# ML estimates for possibly hypothetical materials

When KTaO3/Sr0.5Pb0.5ZrO3 on K0.5Ag0.5SbO3(001) is calculated with an ML model of a dielectric-dependent hybrid + SOC (remark: this method failed a lab check), the barrier height for holes going from KTaO3 to Sr0.5Pb0.5ZrO3 is -1.2 eV.
When the β-(Al0.375Ga0.625)2O3/β-Al1.5In0.25Ga0.25O3 heterojunction, strained to β-Al0.75Ga1.25O3 (010) is calculated with an ML model of a dielectric-dependent hybrid + SOC (remark: this method failed a lab check), the barrier height for holes going from β-Al0.75Ga1.25O3 to β-Al1.5In0.25Ga0.25O3 is 0.2 eV.